Machine-learning estimates, not calculations

When V3B4(001) [Immm]/MgB2(0001) [P6/mmm] is calculated with ML-estimated r2SCAN+rVV10, the interface separation energy is 5.57 J/m^2.

When BaPdS2(110) [Cmcm]/Au2O3(100) [Fdd2] is calculated with ML-estimated r2SCAN+rVV10, the interface separation energy is 1.63 J/m^2.

We ran ML-estimated r2SCAN+rVV10 on RhSi(100) [P213]/BP(100) [F-43m] (remark: this method failed a lab check: work of separation) and found that its interface separation energy is 3.34 J/m^2.

We ran ML-estimated r2SCAN+rVV10 on MoN(11-20) [P63mc]/Al(100) [Fm-3m] and found that its interface separation energy is 3.3 J/m^2.

We ran ML-estimated r2SCAN+rVV10 on YScO3(110) [Pnma]/Mg2PN3(100) [Cmc21] and found that its interface separation energy is 1.89 J/m^2.

When GaN(111)B [F-43m]/BP(111)A [F-43m] is calculated with ML-estimated r2SCAN+rVV10, the interface separation energy is 5 J/m^2.

When YZn(100) [Pm-3m]/BaMg2Bi2(0001) [P-3m1] is calculated with ML-estimated r2SCAN+rVV10 (remark: this method failed a lab check: work of separation), the interface separation energy is 1.67 J/m^2.

When TiTe2(0001) [P-3m1]/Ca2SnO4(010) [Pbam] is calculated with ML-estimated r2SCAN+rVV10 (remark: this method failed a lab check: work of separation), the interface separation energy is 0.46 J/m^2.

We ran ML-estimated r2SCAN+rVV10 on C2/m TaAs2(20-1) on Pnma Cr3C(001) and found that its interface separation energy is 4.08 J/m^2.

When the HfGeO4(001) (scheelite structure)–Ca(001) interface is calculated with ML-estimated r2SCAN+rVV10 (remark: this method failed a lab check: a work of adhesion's change between two substrates), the work of interfacial separation per unit area is 2.81 J/m^2.

When Pd3S(111) [Cmcm]/Be2C(111) [Fm-3m] is calculated with ML-estimated r2SCAN+rVV10 (remark: this method failed a lab check: work of separation), the interface separation energy is 2.32 J/m^2.

When NdPt2(100) [Fd-3m]/PbSe(100) [Fm-3m] is calculated with ML-estimated r2SCAN+rVV10 (remark: this method failed a lab check: work of separation), the interface separation energy is 1.54 J/m^2.

We ran ML-estimated r2SCAN+rVV10 on Co2MnGa(110) [Fm-3m]/TaB(010) [Cmcm] and found that its interface separation energy is 5.02 J/m^2.

When TmMg(110) [Pm-3m]/Bi2Se3(0001) [R-3m] is calculated with ML-estimated r2SCAN+rVV10 (remark: this method failed a lab check: work of separation), the interface separation energy is 2.3 J/m^2.

When HfSi2(010) [Cmcm]/W2B(001) [I4/mcm] is calculated with ML-estimated r2SCAN+rVV10, the interface separation energy is 6 J/m^2.

We ran ML-estimated r2SCAN+rVV10 on Li2O(111) [Fm-3m]/HfO2(111) [Fm-3m] and found that its interface separation energy is 0.45 J/m^2.

When the Ta2Si(101) (CuAl2 structure)–Ga(010) interface is calculated with ML-estimated r2SCAN+rVV10 (remark: this method has passed no lab check, and failed one on pairs that react), the work of interfacial separation per unit area is 3.06 J/m^2.

We ran ML-estimated r2SCAN+rVV10 on AlInN2(010) [Pmc21] [wurtzite (10-10)]/Cu2MgSiSe4(110) [Pmn21] and found that its interface separation energy is 1 J/m^2.

When Tm2O2S(0001) [P-3m1]/Sb2Te3(0001) [R-3m] is calculated with ML-estimated r2SCAN+rVV10, the interface separation energy is 0.32 J/m^2.

When Cu3Au(111) [Pm-3m]/CdTe(111)B [F-43m] is calculated with ML-estimated r2SCAN+rVV10 (remark: this method failed a lab check: work of separation), the interface separation energy is 1.19 J/m^2.

We ran ML-estimated r2SCAN+rVV10 on AuZn(100) [Pm-3m]/ZnSnSb2(100) [I-42d] (remark: this method failed a lab check: work of separation) and found that its interface separation energy is 1.2 J/m^2.

When ZnTe(100) [F-43m]/CsF(100) [Fm-3m] is calculated with ML-estimated r2SCAN+rVV10, the interface separation energy is 0.52 J/m^2.

When RbCl(100) [Fm-3m]/LiBr(110) [Fm-3m] is calculated with ML-estimated r2SCAN+rVV10, the interface separation energy is 0.25 J/m^2.

We ran ML-estimated r2SCAN+rVV10 on P41212 MgAs4(101) on I-42m Ag2ZnSnS4(001) and found that its interface separation energy is 0.79 J/m^2.